# Surrogate-model predictions for real and hypothetical materials (not first-principles results)

We ran ML-HSE06 hybrid DFT on glassy Ga–Ge–Te–Se (2 at.% Ga, 15 at.% Ge, 15 at.% Te and 68 at.% Se) (remark: a learned potential made the glass) and found that its estimated gap without tail states is 1.96 eV.
We ran ML-r2SCAN meta-GGA on Rh7Al in Fm-3m and found that its estimated band gap is 0.00 eV.